# A fitted model's guesses for real and hypothetical materials

## triclinic ZnIn2SSe3 [#1], As on the In site
ML-DFT-HSE06 results
remark: further charges may be stable
transition level below conduction band (+1/0): 1.02 eV

## orthorhombic Cu2Te4Mg11 [#71]
ML-DFT-r2SCAN results
formation energy with spin-orbit coupling: -0.41 eV/atom